Machine-learning estimates, not calculations

Calculations on the Fm-3m Co2MnAl(100)/Fm-3m K2Te(110) interface with ML-r2SCAN+rVV10 (remark: this method failed a lab check: work of separation) yield an interfacial work of separation of 0.91 J m⁻².

Calculations on the Pm-3m ZrRu(110)/P63mc ZnO(11-20) interface with ML-r2SCAN+rVV10 (remark: this method failed a lab check: work of separation) yield an interfacial work of separation of 2.83 J m⁻².

With ML-r2SCAN+rVV10, we obtain for the P4/nmm BiOCl(001)/Fm-3m Li2O(111) interface an interfacial work of separation of 0.28 J m⁻².

Calculations on the P63/mmc Ta4AlC3(0001)/Pnnm CaBr2(100) interface with ML-r2SCAN+rVV10 (remark: this method failed a lab check: work of separation) yield an interfacial work of separation of 0.85 J m⁻².